| compound | symmetry | theory | hyperbolic window width [eV] |
|---|---|---|---|
| monoclinic Bi2 Nb1 O5 | P2/c | ML-r²SCAN+rVV10 | 0.47 |
| Mg13Ag3 | P-6m2 | ML-r2SCAN | 0.00 |
| tetragonal Pd5 Sb1 Te1 | P4/mmm | ML-r2SCAN | 0.00 |
| tetragonal Ca1 In9 Mg2 | P4/mmm | ML-r2SCAN | 0.00 |
| tetragonal Ca2 Cu1 Mn1 Sn6 | P4mm | ML-r2SCAN | 0.00 |
| trigonal C1 Ti1 V1 | P3m1 | ML-r2SCAN | 0.00 |
| tetragonal Rh2 Ti2 Zn1 | P4/mbm | ML-r2SCAN | 0.00 |
| orthorhombic Ni2 Pd2 Pt1 Sn18 Ti1 | Cmmm | ML-r2SCAN | 0.00 |
| tetragonal Ca4 Ga7 Ni9 Rh3 Sn1 | P4mm | ML-r2SCAN | 0.00 |
| trigonal Ba3 Sn7 Ta2 | P-31m | ML-r2SCAN | 0.00 |
| orthorhombic Ag1 La2 Y1 | Immm | ML-r2SCAN | 0.00 |
| orthorhombic Cu2 In9 Sr3 | C222_1 | ML-r2SCAN | 0.00 |